These calculated values have been blurred a little, so none is exact.

Q: What is the approximate HSE06 with spin–orbit coupling E$_v$(In$_{0.25}$Al$_{0.375}$Ga$_{0.375}$P) - E$_v$(In$_{0.625}$Al$_{0.25}$Ga$_{0.125}$P) for the In$_{0.25}$Al$_{0.375}$Ga$_{0.375}$P–In$_{0.625}$Al$_{0.25}$Ga$_{0.125}$P heterointerface, coherently strained to (001)-oriented GaAs? A: about -0.26 eV.
Within the approximate HSE06 approximation, the energy on the substitutional site in the interior of Si relative to the main interface site for N in place of Ge or Si at the interface of Si0.75Ge0.25 on Si(001) (1.69×10¹⁴ per cm²) (remark: another sort of site lies lower; the alloy is an ordered stand-in; a nearly equal site gives another shift) takes the value about 0.13 eV.
Approximate r2SCAN (VASP, relaxed) | the Se-on-Si substitution with 6 Ti and 3 Si neighbours in the film of the a-Ti$_{0.50}$Si$_{0.50}$-on-Si contact (site 11, sample 23) | E$_{seg}$ (bulk → site) | about -1.0 eV
At the approximate HSE06 level, the 3D migration energy barrier E$_m$ for diffusion of interstitial Co in gallium monophosphide (GaP) (singly positive, unpaired electrons: 2) is about 0.9 eV.
Note that the approximate HSE06 E$_{bind}$ (> 0 is attractive) for S$_{Si}^{•}$ + Zn$_{Si}$′ ⇌ (S$_{Si}$–Zn$_{Si}$)$^{×}$ for a S–Zn defect pair (S$_{Si}$–Zn$_{Si}$) in elemental silicon (Si) is about 2.58 eV.
For a system consisting of WSe2 on ZrSe3 (remark: this method failed a lab check: barrier for holes), the approximate r2SCAN+rVV10 with HSE06 band edges E$_v$(ZrSe$_3$) - E$_v$(WSe$_2$) is about -0.7 eV.
If you need the segregation energy at the most favourable site for Ti alloyed with H (T = 750 K), approximate r2SCAN gives -0.04 eV.
We consider diffusion of interstitial In in zirconium(IV) oxide (ZrO$_2$) (P2$_1$/c, no. 14, monoclinic, singly positive), for which the approximate r2SCAN 2D migration barrier in the (1 0 0) plane is about 2.25 eV.
For the vacancy–solute binding energy (positive values indicate attraction) for v$_{Nb}$-mediated Ag$_{Nb}$ diffusion in columbium (Nb), the approximate r2SCAN value is 0.3 eV.
Evaluating the E$_{seg}$ (bulk → site) for a-Pt$_{0.50}$Si$_{0.50}$/Si interface model 4 with Sb_Si in plane 3 (site 1, 4 Si in the first shell) with approximate HSE06 with spin–orbit coupling gives -1.0 eV.
The approximate HSE06 functional places the E$_v$(In$_{0.25}$Ga$_{0.75}$As) - E$_v$(GaAs) for the In$_{0.25}$Ga$_{0.75}$As/GaAs(001) heterojunction at about 0.20 eV.
The predicted partition energy ΔE$_{part}$ (in Ge relative to in Si) for Be incorporated on Ge or Si sites at the boundary between the Ge layer and the underlying Si(111) (1.95×10¹⁴ atoms/cm²), using approximate HSE06, is -1.43 eV.
Going by approximate r2SCAN, the relative energy of the most stable configuration found at 4.44 Å separation (q = -1, closest pair set to zero) for a N–Se defect pair (N$_{S}$–Se$_{S}$) in molybdenite (moly disulfide) (P6$_3$/mmc, no. 194) (remark: N_S–Se_S(-1) has its parts in two layers) should be about -0.2 eV.
If approximate HSE06 with spin–orbit coupling is used for the In$_{0.375}$Al$_{0.5625}$Ga$_{0.0625}$P–Ga$_{0.6875}$In$_{0.3125}$As heterointerface, coherently strained to (001)-oriented GaAs, the resulting E$_v$(In$_{0.375}$Al$_{0.5625}$Ga$_{0.0625}$P) - E$_v$(In$_{0.3125}$Ga$_{0.6875}$As) is about -0.6 eV.
The value we adopt for the approximate HSE06 migration barrier along [1 0 0] of Ga migration by the interstitial mechanism in HfZrO4 (Pc, ordered ferroelectric, charge +3) is about 1.7 eV.
